ML estimates for materials that may not exist (not simulated directly):

Calculations on In₅I₆ in C2/m, No. 12 with ML-r2SCAN+rVV10 yield a formation energy per atom of -0.5 eV per atom.
Calculations on the (011) surface of Sc12MgCo5 in Immm with ML-r2SCAN meta-GGA yield a vacuum work function of 3.5 eV.